Estimated by a model fitted to DFT

When I on O's site next to interstitial Li in monoclinic HfO2 in P21/c is calculated with estimated HSE06 (remark: shallow levels aren't counted), the (+6/+4) CTL above the VBM is 0.25 eV.
When Li(Al)–In(Al) in aluminum nitride is calculated with ML-predicted HSE06 (remark: shallow levels aren't counted), the (−1/−2) CTL above the VBM is 1.84 eV.
When F(i)–Al(C) in 4H-silicon carbide is calculated with estimated HSE06 (remark: shallow levels aren't counted), the (−1/−2) CTL above the VBM is 2.27 eV.
When Te(O)–Be(Al) in α-alumina is calculated with estimated HSE06 (remark: shallow levels aren't counted), the (+3/+1) CTL above the VBM is 1.62 eV.